{"formula": "Cu(111) on MgO(110) (rock salt structure)", "xc": "ML-r²SCAN+rVV10 with HSE06 band edges", "electron injection barrier [eV]": 3.15}
{"formula": "Fm-3m Yb(100) on P63mc AlN(0001)A, fit 2", "xc": "ML-r²SCAN+rVV10 with HSE06 band edges", "remark": "this method failed a lab check", "electron injection barrier [eV]": 2.67}
{"formula": "Ga3Mn8Ta", "sg": "Immm", "xc": "ML-DFT (r2SCAN)", "bulk resistivity at room temperature [micro-ohm cm]": 91}
{"formula": "Pt3Sn(111) on NaTaO3(010) (orthorhombic perovskite structure)", "xc": "ML-r²SCAN+rVV10 with HSE06 band edges", "electron injection barrier [eV]": 0.94}
{"formula": "TiGaLu2CaNaO8", "sg": "P-42_1m", "case": "(102) surface", "xc": "ML-DFT (r2SCAN)", "valence band maximum below the vacuum level [eV]": 5.46}
{"formula": "Si19Se69S12 glass", "xc": "ML-r²SCAN+rVV10", "remark": "a learned potential made the glass", "modulus of elasticity [GPa]": 11.2}
{"formula": "PtNaH3", "sg": "Cmcm", "case": "interstitial sodium (Na_i) diffusion, path: the easiest", "xc": "ML-r²SCAN on a learned potential's paths", "migration energy barrier [eV]": 0.38}
{"formula": "Cu6ScSi2", "sg": "P-3m1", "case": "(10-10) surface", "xc": "ML-DFT (r2SCAN)", "E_surf [J m-2]": 1.53}